The numbers that follow are not calculations or measurements: all are machine-learned estimates of what the specified method would give. Some random noise has been added.

Question: For Sn occupying one Si site placed at the ScGa<sub>3</sub> (relaxed from COD 1523115)-on-Si(110) interface (remark: an idealized interface), what is the solute segregation energy (energy with the dopant at its preferred interface site less that with it in the semiconductor) in ML-r2SCAN? Answer: -0.4 eV.
Applied to P on O's site next to Si on O's site in InGaZnO4 (P2/m, an ordered alloy), ML-HSE06 gives the binding energy (positive if they attract) (between neutral defects) as 2.1 eV.
With the ML-r2SCAN functional, the relaxed work of separation for Ni(001)/rutile-type RuO<sub>2</sub>(110) with 5.1 N atoms per square nanometre between film and substrate (remark: not checked against measurements) works out to about 1.4 J m-2.
The value we adopt for the ML-HSE06 E<sub>b</sub> (neutral defects, energy cost of separating the pair) of the (Na<sub>i</sub>–Ru<sub>i</sub>) defect complex in cubic GaAs is about 0.62 eV.
The short answer is that the ML-HSE06 E$_{bind}$ (positive if bound) for neutral pair from neutral constituents for Ta on Si's site next to interstitial Sc in zinc-blende SiGe (F-43m, an ordered alloy) is 1.9 eV.
We consider In<sub>2</sub>O<sub>3</sub>(110) (bixbyite type) coated with Au(001), with Mg at an areal density of 11.0 nm^-2 at the boundary (remark: not checked against measurements), for which the ML-r2SCAN relaxed work of separation (impurity left on the energetically preferred surface) is about 2.0 J m-2.
If you need the work of separation for RuAl(110) on ζ-Fe2N-type W<sub>2</sub>C(101) with 5.9e14 Cl atoms per square centimetre between them (remark: this method has passed no lab check, and failed one on pairs that react), ML-r2SCAN+rVV10 gives 0.77 J m-2.
For reference, the ML-HSE06 binding energy E_b (positive = bound) for neutral pair from neutral constituents for a substitutional Cr impurity at the Si site adjacent to a substitutional Li impurity at the Ge site in zinc blende Si0.5Ge0.5 (F-43m, ordered alloy phase) is 2.09 eV.
Result for In on Hf's site next to Pt on Hf's site in HfZrO4 (Pc, an ordered alloy), ML-HSE06 level, binding energy (positive if they attract) (between neutral defects): 0.43 eV.
If ML-HSE06 is used for the Mo vacancy in the first coordination shell of one Pd atom adsorbed on the sheet in 1L-MoSe<sub>2</sub> (remark: all defects neutral), the resulting binding energy is 4.22 eV.
The attachment energy (one extra neutral interstitial joining a neutral cluster, positive if bound) obtained with ML-HSE06 for a vacancy with one Ga on neighbouring lattice sites in Si after capturing the Co_i defect is 3.55 eV.
Note on Ga on the Si sublattice in the interfacial region of ScNi<sub>2</sub>Ga/Si(111) (remark: an idealized interface): interfacial segregation energy (energy at the preferred interface site, taking the semiconductor interior as zero) with ML-r2SCAN is -1.0 eV.
Entry for Cl on As's site next to interstitial S in CuAu-I ordered InGaAs2 (P-4m2, an ordered alloy): ML-HSE06 binding energy (positive if they attract) (between neutral defects) = 1.6 eV.
According to ML-HSE06, the pair binding energy for neutral pair from neutral constituents (positive means attraction) for a nearest-neighbor Cr_Ge–Sb_Ge pair in zinc-blende Si₀.₅Ge₀.₅ (an ordered alloy) equals about 1.14 eV.
Turning to F at an interstitial site at the buried interface of PdSi-covered SiGe(110) (remark: an idealized interface), the ML-r2SCAN segregation energy amounts to -1.60 eV.
